Estimated by a model fitted to DFT

[ML-predicted r²SCAN+rVV10] R-3m NaScO2(0001) on R-3m Sr3V2O8(0001): work of interfacial separation = 1.65 J m-2
[ML-predicted r²SCAN+rVV10] Ir4Si5 (100)/SrF2 (111) interface (remark: this method failed a lab check: work of separation): work of interfacial separation = 0.61 J m-2
[ML-predicted r²SCAN+rVV10] P-3m1 Hf2N2S(0001) on P-62m CaAgP(10-10): work of interfacial separation = 1.09 J m-2
[ML-predicted r²SCAN+rVV10] Sr2SnS4 (010)/Na2Te (110) interface: work of interfacial separation = 0.61 J m-2
[ML-predicted r²SCAN+rVV10] SrGeTeO6 (0001)/BaAu2O4 (110) interface: work of interfacial separation = 1.03 J m-2
[ML-predicted r²SCAN+rVV10] PbS (110)/Ba4Ta2O9 (0001) interface: work of interfacial separation = 0.74 J m-2
[ML-predicted r²SCAN+rVV10] YPt2 (110)/Cs2Se3 (010) interface (remark: this method failed a lab check: work of separation): work of interfacial separation = 1.04 J m-2
[ML-predicted r²SCAN+rVV10] SiB3 (110)/Ba3P4 (010) interface: work of interfacial separation = 1.7 J m-2
[ML-predicted r²SCAN+rVV10] Immm Sr2PdO3(001) on Cmcm MgTi2O5(001): work of interfacial separation = 1.14 J m-2
[ML-predicted r²SCAN+rVV10] ZrN (001) with an Al3Sc (111) overlayer (remark: this method has passed no lab check, and failed one on pairs that react): work of separation (WoS) = 1.83 J m-2
[ML-predicted r²SCAN+rVV10] V (111)/RbSmSe2 (0001) interface (remark: this method failed a lab check: work of separation): work of interfacial separation = 0.49 J m-2
[ML-predicted r²SCAN+rVV10] VNi3 (001)/Ni2Si (001) interface: work of interfacial separation = 4.78 J m-2
[ML-predicted r²SCAN+rVV10] ScNi2 (110)/NbB (010) interface: work of interfacial separation = 5.11 J m-2
[ML-predicted r²SCAN+rVV10] MgSiN2 (100) with a TiAl (101) overlayer (remark: this method failed its lab check): work of separation (WoS) = 2.6 J m-2
[ML-predicted r²SCAN+rVV10] P6/mmm ThNi2(10-11) on P63/mcm Sc5Ge3(0001): work of interfacial separation = 2.37 J m-2
[ML-predicted r²SCAN+rVV10] Cu (100)/TiSe2 (0001) interface: work of interfacial separation = 1.36 J m-2
[ML-predicted r²SCAN+rVV10] R-3c GaBO3(10-14) on Pnma GeS(100): work of interfacial separation = 0.45 J m-2
[ML-predicted r²SCAN+rVV10] PdSb2 (100)/CuAl (001) interface: work of interfacial separation = 1.74 J m-2
[ML-predicted r²SCAN+rVV10] PdSi (011) with a Ga (010) overlayer (remark: this method has passed no lab check, and failed one on pairs that react): work of separation (WoS) = 2.02 J m-2
[ML-predicted r²SCAN+rVV10] CoGa (110)/NiB (010) interface: work of interfacial separation = 3.1 J m-2
[ML-predicted r²SCAN+rVV10] NdB6 (111)/Se (10-10) interface (remark: this method failed a lab check: work of separation): work of interfacial separation = 0.99 J m-2
[ML-predicted r²SCAN+rVV10] YB2 (11-20)/AlP (110) interface (remark: this method failed a lab check: work of separation): work of interfacial separation = 2.3 J m-2
[ML-predicted r²SCAN+rVV10] Cu2MgSiSe4 (010)/LiCl (100) interface: work of interfacial separation = 0.21 J m-2
[ML-predicted r²SCAN+rVV10] MgF2 (100)/CaBr2 (110) interface: work of interfacial separation = 0.56 J m-2